Learned estimates of DFT results for materials that may not exist (not simulated directly)

Ba2GaTe (space group Cm) by ML-r²SCAN+rVV10 → longitudinal sound velocity 3.03 km/s
Y4SnTe2Se (space group P2/m) by ML-r²SCAN+rVV10 → longitudinal sound velocity 4.46 km/s
Y₂Sc₈Ge₂RuAu₄ (space group P6̄2m, No. 189) by ML-r²SCAN → longitudinal sound velocity 4.28 km/s
HfScAl₂Si₆Rh₆ (space group P4/mmm, No. 123) by ML-r²SCAN → longitudinal sound velocity 6.27 km/s
SrAg2Ga2 (space group P4/nmm) by ML-r²SCAN → longitudinal sound velocity 3.62 km/s
Ba₃LaAg₄ (space group Pn3̄, No. 201) by ML-r²SCAN → longitudinal sound velocity 2.73 km/s
Dy3Rh2In3 (space group P-62m) by ML-r²SCAN → longitudinal sound velocity 3.78 km/s
Cu₆OBr₁₁ (space group Amm2, No. 38) by ML-r²SCAN+U → longitudinal sound velocity 2.68 km/s
SrLa₃Mg₄ (space group P4/mbm, No. 127) by ML-r²SCAN → longitudinal sound velocity 3.77 km/s
Gd₂Mg₂O₅ (space group Pnnm, No. 58) by ML-r²SCAN → longitudinal sound velocity 5.96 km/s
Ti₉As₃Os₂C₂ (space group P4/nmm, No. 129) by ML-r²SCAN → longitudinal sound velocity 6.44 km/s
GeTe₂F₁₂ (space group Pnnm, No. 58) by ML-r²SCAN → longitudinal sound velocity 2.59 km/s
SrPt₄Si₂ (space group P4₂/mnm, No. 136) by ML-r²SCAN → longitudinal sound velocity 4.40 km/s
Mn₅(PN₄)₄ (space group P1̄, No. 2) by ML-r²SCAN+U → longitudinal sound velocity 7.73 km/s
LaCo7Ni4Pt4O26 (space group Im-3) by ML-r²SCAN+U → longitudinal sound velocity 6.64 km/s
W₂Mn (space group I4/mmm, No. 139) by ML-r²SCAN → longitudinal sound velocity 5.03 km/s
Ti₂Nb₂TlFeO₁₂ (space group Pm, No. 6) by ML-r²SCAN → longitudinal sound velocity 6.72 km/s
Ca₂Cu₂Zn₃Ge (space group Cm, No. 8) by ML-r²SCAN → longitudinal sound velocity 4.33 km/s
Pb₂LaIrO₆ (space group Fm3̄m, No. 225) by ML-r²SCAN → longitudinal sound velocity 4.59 km/s
CsTlMnCl₄ (space group P2₁/m, No. 11) by ML-r²SCAN+U → longitudinal sound velocity 2.35 km/s
K3EuAl2H11 (space group P21/c) by ML-r²SCAN → longitudinal sound velocity 4.08 km/s
SrPd₂Si₃ (space group P6/mmm, No. 191) by ML-r²SCAN → longitudinal sound velocity 5.52 km/s
BaAg₄Bi₁₂ (space group Iba2, No. 45) by ML-r²SCAN → longitudinal sound velocity 2.52 km/s
MgLa₃Ga₁₂ (space group P4/mmm, No. 123) by ML-r²SCAN → longitudinal sound velocity 4.11 km/s
Ba2Ni3FeAs4 (space group P-4m2) by ML-r²SCAN → longitudinal sound velocity 4.40 km/s
La₂Ni₃Ir (space group Fmmm, No. 69) by ML-r²SCAN → longitudinal sound velocity 3.81 km/s
SnCd₂Ge₂ (space group P3̄m1, No. 164) by ML-r²SCAN → longitudinal sound velocity 3.49 km/s
FeCa₃O₈ (space group Cm, No. 8) by ML-r²SCAN+U → longitudinal sound velocity 6.62 km/s
Sc4C2BiTi (space group P-6m2) by ML-r²SCAN → longitudinal sound velocity 5.75 km/s
Ba₅Sr₃Sc₈Ir₁₀ (space group Pmc2₁, No. 26) by ML-r²SCAN → longitudinal sound velocity 3.29 km/s
Y₂AlTe (space group Cmcm, No. 63) by ML-r²SCAN+rVV10 → longitudinal sound velocity 4.81 km/s
LaBeSi₂ (space group P3̄m1, No. 164) by ML-r²SCAN → longitudinal sound velocity 6.11 km/s